A fitted model's guesses for real and hypothetical materials

Calculations on CsRb3Na8AsP3 (P-1) with ML-r²SCAN yield a conduction-band effective mass of 0.186 m_e.

With ML-r2SCAN+U, we obtain for the zinc nickel aluminum oxide ZnNiAlO4 (C2/c) a conduction-band effective mass of 1.21 m_e.

Calculations on Nb2Gd2Ca4N2O9 (I4/mcm) with ML-r²SCAN yield a conduction-band effective mass of 0.84 m_e.

Calculations on the barium tin oxide Ba4Sn3O10 (P21/c) with ML-r2SCAN+rVV10 yield a conduction-band effective mass of 0.39 m_e.

Calculations on InKP2O7 (P21/c) with ML-r²SCAN yield a conduction-band effective mass of 0.54 m_e.

With ML-r2SCAN+U, we obtain for Ni2Ti2PaRbO8 (R3) a conduction-band effective mass of 7.2 m_e.

Calculations on TlNaMgO2 (C2/c) with ML-r²SCAN yield a conduction-band effective mass of 0.47 m_e.

Calculations on the barium palladium plutonium oxide Ba2PdPuO6 (R-3) with ML-r²SCAN yield a conduction-band effective mass of 1.30 m_e.